Estimated by a model fitted to DFT

estimated r²SCAN+rVV10 gives CaSe(100) [Fm-3m] deposited on BeTe(110) [F-43m] an interfacial work of separation of 0.2 J/m^2. estimated r²SCAN+rVV10 predicts that Pd2Si(10-10) [P-62m] deposited on Hf3AlN(021) [Cmcm] has an interfacial work of separation of 4 J/m^2. estimated r²SCAN+rVV10 gives ZrRu(100) [Pm-3m] deposited on Fe3O4(100) [Fd-3m] an interfacial work of separation of 3.6 J/m^2. estimated r²SCAN+rVV10 gives the Be(0001)–CaCO3(10−14) (calcite structure) interface (remark: this method failed a lab check: a work of adhesion's change between two substrates) an interfacial work of separation of 0.7 J/m^2. estimated r²SCAN+rVV10 predicts that RbTbSe2(10-14) [R-3m] deposited on RbPrSe2(10-14) [R-3m] has an interfacial work of separation of 1 J/m^2. estimated r²SCAN+rVV10 predicts that SrRuO3(010) [Pnma] deposited on Ti6Ge5(010) [Ibam] has an interfacial work of separation of 3.6 J/m^2. estimated r²SCAN+rVV10 gives P42/mnm CoGa3(001) on Pm-3m Sc3InN(100) an interfacial work of separation of 3 J/m^2. estimated r²SCAN+rVV10 gives PtTe(0001) [R-3m] deposited on InS(101) [Pnnm] (remark: this method failed a lab check: work of separation) an interfacial work of separation of 0.4 J/m^2.